Within ML-r2SCAN, a neutral N monovacancy in Zr6O5N in C2/m (N-rich chemical potentials) is found to have an E_f of 3.3 eV.
SiYMgOx glass (Si:Y:Mg = 56:37:7) was studied in an ML model of a learned potential, where its mass density ρm equals 3.5 g/cm^3.
Within ML-r²SCAN+U, CoScTl2O6 in R3 (at 300 K) is found to have an isotopically pure lattice thermal conductivity of 6 W/mK.
Within ML-r²SCAN+rVV10 with HSE06 band edges, Pm-3m ScRh3(110) on Fm-3m Li3Sb(110) (remark: this method failed a lab check) is found to have an n-SBH of 0.6 eV.
the Ti3C2Cl2–PdSe2 monolayer interface was studied in ML-r²SCAN+rVV10, where its Wad (unrelaxed) equals 0.2 J/m^2.
InSi2Ag2BF13 in C2 was studied in ML-r²SCAN+rVV10, where its electron effective mass m* equals 2.3 m_e.
Within ML-r²SCAN, quasi-harmonic to first order, HfN in Pnma is found to have a r2SCAN-calculated average linear thermal expansivity at T = 300 K of 6 ppm/K.
Within ML-HSE06, the (110) surface of Sr2FeTaO6 in Fm-3m (from the bulk band edges) is found to have an IP of 7.4 eV.
Within ML-r²SCAN+rVV10, In3Sc3La4Sr2Te12 in P-1 is found to have an electron effective mass m* of 0.7 m_e.
GaNbO4 in Cmcm was studied in ML-r2SCAN, where its shear modulus equals 49 GPa.
NbZrHfOx glass (Nb:Zr:Hf = 35:34:31) was studied in ML-r²SCAN+rVV10 (remark: a learned potential made the glass), where its E equals 116 GPa.
Ge56P8Pd in R-3m was studied in ML-r2SCAN, where its Drude plasma energy ħΩ_p equals 1.1 eV.
AgInTe2(001)/Si(111), lattice match 2 was studied in ML-r²SCAN+rVV10 (remark: this method failed a lab check), where its work of separation equals 1.8 J/m^2.
Within ML-HSE06, In2La5Ge2 in Cmce is found to have a predicted bandgap of 0.0 eV.
Sc7MoV7O32C in Fmm2 was studied in ML-r2SCAN, where its shear modulus equals 60 GPa.
amorphous Mo84Si16 oxide was studied in ML-r²SCAN+rVV10 (remark: a learned potential made the glass), where its energy of formation equals -2.3 eV per atom.
Fd-3m LuIr2(111) on P212121 BaSiO3(001) was studied in ML-r²SCAN+rVV10 with HSE06 band edges (remark: this method failed a lab check), where its n-SBH equals 1.3 eV.
The (11-22) surface plane of Zn3Co2Sb4 in P6_3/mmc was studied in ML-r²SCAN+rVV10, where its γ_surf equals 0.8 J/m^2.
Within ML-HSE06 + SOC, the junction between InAs and In0.3125Al0.5625Ga0.125As, coherently strained to (001)-oriented GaP0.875Sb0.125 (remark: this method failed a lab check) is found to have a VBO (InAs relative to In0.3125Al0.5625Ga0.125As) of 0.5 eV.
Within ML-r2SCAN, the TiSi2/CdTe(001) metal-semiconductor junction is found to have an interfacial energy of 1.0 J/m^2.
Within ML-r2SCAN, AlScTeO6 in P-31c is found to have an electronic contribution to the dielectric constant of 3.8.
Within ML-r2SCAN, amorphous SiO2/HfO2 with an oxide layer of 50% Bi and 50% Pb (remark: a learned potential made the glass; this method failed a lab check; the HfO2 is largely crystalline) is found to have a threshold voltage shift of -0.82 V.
Within ML-r2SCAN, the (111) surface of Mg2Cu6Ni7Pd2 in Pmma is found to have a work function of 4.4 eV.
Within ML-r²SCAN with HSE06's shift, Ge–Te–Se glass (32 at.% Ge, 35 at.% Te and 33 at.% Se) (remark: a learned potential made the glass; this method failed a lab check) is found to have a predicted Tauc-plot optical bandgap of 0.8 eV.
Within ML-r²SCAN+rVV10, NbInZn2N4 in P-4m2 is found to have an E_f of -0.5 eV per atom.
Zn–C–H glass (36 at.% Zn, 29 at.% C and 35 at.% H, mass density 2.136 g cm⁻³) was studied in ML-r²SCAN+rVV10 (remark: a learned potential made the glass), where its energy of formation equals 0.1 eV per atom.
The (131) surface plane of Mn2ScGeC in Cmcm was studied in ML-r2SCAN, where its work function equals 4.1 eV.
Au7NiIn6Ba2 in P4/mmm was studied in ML-r2SCAN, where its E_f equals -0.5 eV per atom.
Within ML-r²SCAN+rVV10, the (010) surface plane of CrIr2S3 in Pc is found to have a work function of 5.2 eV.
Within ML-r2SCAN, the (30-31) surface plane of V3Se3F in P6_3/m is found to have an E_ads(H) from r2SCAN of 0.0 eV.
Within ML-r²SCAN+rVV10, CoSi(111)/La2O2S(0001) (remark: this method failed a lab check) is found to have a work of separation of 1.8 J/m^2.
Mg14FeVO16 in Pmmm was studied in ML-r²SCAN+U (remark: without LO-TO splitting), where its ω_max(Γ) equals 638 1/cm.